Machine-learning estimates, not calculations

PbS(100) on a Ge2As2Te5(0001) substrate | ML-r2SCAN+rVV10 | interface separation energy 0.34 J/m2
HoTl(100) on a ThGe(100) substrate | ML-r2SCAN+rVV10 | interface separation energy 2.13 J/m2
PdCoO2(01-12) on a Cu3TaTe4(110) substrate | ML-r2SCAN+rVV10 (remark: this method failed a lab check: work of separation) | interface separation energy 0.89 J/m2
Ca3BiN(110) on an AlP(110) substrate | ML-r2SCAN+rVV10 | interface separation energy 0.87 J/m2
ThNi2(10-10) on a Mo2GaC(0001) substrate | ML-r2SCAN+rVV10 | interface separation energy 4.36 J/m2
RbTbSe2(10-11) on a Se(10-10) substrate | ML-r2SCAN+rVV10 | interface separation energy 0.33 J/m2
Os(10-11) on a Mo3Al2C(100) substrate | ML-r2SCAN+rVV10 | interface separation energy 5.35 J/m2
Co2B(101) on a Bi2MgO6(100) substrate | ML-r2SCAN+rVV10 (remark: this method failed a lab check: work of separation) | interface separation energy 3.42 J/m2
BiAlO3(11-20) on an YScO3(100) substrate | ML-r2SCAN+rVV10 | interface separation energy 2.79 J/m2
WN(0001) on a trigonal SiO2(10-11) substrate | ML-r2SCAN+rVV10 (remark: this method failed a lab check: work of separation) | interface separation energy 3.06 J/m2
Pd3B(110) on a CoPt(001) substrate | ML-r2SCAN+rVV10 | interface separation energy 3.94 J/m2
ZrRu(100) on an IrGe4(0001) substrate | ML-r2SCAN+rVV10 | interface separation energy 4.27 J/m2
YAg(110) on a Cu(111) substrate | ML-r2SCAN+rVV10 | interface separation energy 2.76 J/m2
YCo5(10-10) on a BiGaO3(001) substrate | ML-r2SCAN+rVV10 (remark: this method failed a lab check: work of separation) | interface separation energy 1.66 J/m2
P42/mnm IrO2(101) on P6/mmm YbSi2(11-20) | ML-r2SCAN+rVV10 | interface separation energy 3.06 J/m2
VRh3(110) on a Ni3Sn4(001) substrate | ML-r2SCAN+rVV10 | interface separation energy 3.54 J/m2